Compound, Space group, Functional, Spin polarisation of current [%]
Ti-Cu-Co compound TiCu3Co4, Im-3m, ML-DFT-r2SCAN, 20
Ru14Fe2Cr14VTa, Cmmm, ML-DFT-r2SCAN, 0
Nb2RhIr9, P4/mmm, ML-DFT-r2SCAN, -1
Y-Co-Ga compound YCoGa3, Pm-3m, ML-DFT-r2SCAN, 12
Ni2Lu6Y3La3Te4, C2/m, ML-DFT-r2SCAN, 8
Ca-Y-Mg-Co compound CaY2MgCo, P4/mmm, ML-DFT-r2SCAN, 6
V-Pd-Mn compound V2Pd8Mn, C2/m, ML-DFT-r2SCAN, 7
Ag-Ni-Zn compound AgNi9Zn2, P4/mmm, ML-DFT-r2SCAN, 43
La-Ti-Co-Os compound La8TiCoOs, C2/m, ML-DFT-r2SCAN, 0
Cu4SiNi8Ru2, P321, ML-DFT-r2SCAN, 41
Y6Co2Se (yttrium cobalt selenide), P2_1/c, ML-DFT-r2SCAN, 9
Zr5CuIn3, P-62m, ML-DFT-r2SCAN, 10
Ti2Ni3Ge2 (titanium nickel germanide), R3m, ML-DFT-r2SCAN, 45
Fe-Au-Rh compound Fe2Au2Rh, C2/m, ML-DFT-r2SCAN, 69
Rh-Ru-Pd compound Rh3RuPd4, P4mm, ML-DFT-r2SCAN, -5
Y8IrAs2, C2/m, ML-DFT-r2SCAN, 8
Y-Ni-In compound Y5NiIn4, P4/mmm, ML-DFT-r2SCAN, 2
Y6U2O, Fm-3m, ML-DFT-r2SCAN, -14
Sc-Ru-Ag compound Sc8RuAg2, P3, ML-DFT-r2SCAN, 17
Ca-Ni-Au compound Ca3Ni7Au2, R-3m, ML-DFT-r2SCAN, 18
Mg-Pd-Ni compound MgPd6Ni, P4/mmm, ML-DFT-r2SCAN, 26
Al-V-Co compound Al6VCo, I4/mmm, ML-DFT-r2SCAN, 7
Hf-Co-Ru compound Hf4CoRu3, P4/mmm, ML-DFT-r2SCAN, 19
Ti5WRe6, Immm, ML-DFT-r2SCAN, -5